Estimates, from a fitted model

For each compound: ML-estimated bandgap [eV]; ML-estimated Debye temperature [K]; ML-estimated highest phonon frequency [cm⁻¹]; ML-estimated room-temperature thermal conductivity [W m⁻¹ K⁻¹]
Ag<sub>6</sub>PSe<sub>5</sub>Br: 1.51 150 378 0.225
LuTa<sub>0.95</sub>Nb<sub>0.05</sub>O<sub>4</sub> (space group P2/c): 4.92 380 825 2.94
Zr0.1Ti0.9S3: 1.07 330 558 3.14
Cu<sub>8</sub>HfCs<sub>2</sub>Se<sub>7</sub>: 1.39 190 259 0.53
Pr4S3O4 (space group Amm2): 2.53 310 502 2.97
NdNa<sub>3</sub>Sb<sub>2</sub>: 0.75 240 189 1.59
Na<sub>2</sub>SiAs<sub>2</sub> (space group Ibam): 1.52 240 432 2.23
In<sub>1.1</sub>Ga<sub>0.9</sub>HgS<sub>4</sub>: 2.58 220 367 1.27
SnZr<sub>0.5</sub>Ti<sub>0.5</sub>S<sub>3</sub>: 1.00 250 371 1.00
GdGeO3: 4.73 390 758 5.3
Al<sub>0.6</sub>In<sub>1.4</sub>FeSe<sub>4</sub>: 1.36 200 371 1.61
TaGdSr<sub>2</sub>S<sub>6</sub>: 1.72 270 401 1.04
BiOBr<sub>0.24</sub>I<sub>0.76</sub>: 1.74 150 472 0.88
HgK<sub>6</sub>Se<sub>4</sub>: 2.12 170 189 0.94
NaSbP<sub>2</sub>O<sub>6</sub>: 3.97 320 1100 1.97
V<sub>2</sub>TbO<sub>5</sub>: 0.77 480 822 3.14